Rough figures, taken from calculations and perturbed at random.

What does approximate PBE0 give for the transition level above valence band (0/-2) of the nitrogen–fluorine complex (N_{O}–F_{O}) in hafnon (hafnium orthosilicate) (remark: the host may rearrange around F_O–N_O(-2))? about 5.65 eV.
Approximate r²SCAN (Ansatz, on a learned potential's structure, coarse mesh) | a Σ5(210) grain boundary in Mo with O in hole 1 and S in hole 2 and its roomy atom taken out, in a 2-fold cell | segregation energy per defect | about -2.03 eV
Estimated shift of the electron barrier for a-Ti0.50Ge0.50/Ge (contact sample 2, dopant: As_Ge, plane 3, site 1, NN: 4 Ge) (approximate r²SCAN (VASP, unrelaxed, k points: 4)): -0.42 eV.
The hole barrier from the first layer into the second obtained with approximate HSE06+SOC for ZnS0.0625Se0.9375/Hg0.5625Zn0.4375S on ZnSe(001) is -0.08 eV.
Estimated hole barrier for Pm-3m FeNi3(100) on I41/a ZrGeO4(001) (remark: this method failed a lab check: a barrier's change between two metals on one substrate) (approximate r²SCAN+rVV10 with HSE06 band edges): about 4.72 eV.
If approximate HSE06 is used for Na_i at the GaP/Si(001) heterointerface (1.69 × 10¹⁴ atoms per square centimeter), the resulting segregation energy (from the interior of Si) is 0.0 eV.
Based on approximate PBE0, the transition level above valence band (+1/0) for Ga on Hf's site next to Ti on Hf's site in HfZrO4 (Pc, an ordered alloy) (remark: the host may rearrange around Ga_Hf–Ti_Hf(+1)) is estimated at 0.95 eV.
Approximate r2SCAN metastable transition level above valence band (0/-1) for As on Si's site next to interstitial O in 4H-SiC (P63mc): 0.74 eV.
Evaluating the metastable transition level above valence band (+1/0) for the silicon–nitrogen complex (Si_{In}–N_{O}) in bixbyite indium sesquioxide with approximate HSE06 gives 1.3 eV.
In this work, the binding energy (positive if they attract) (Fermi level at the valence band's top) for B on C's site next to Mg on C's site in C (Fd-3m) at the approximate HSE06 level is 2.94 eV.
The entry for the InP–Ga0.25In0.75As heterointerface, (110) orientation, at the in-plane lattice constant of InP records the approximate HSE06+SOC electron barrier from the first layer into the second as -0.44 eV.
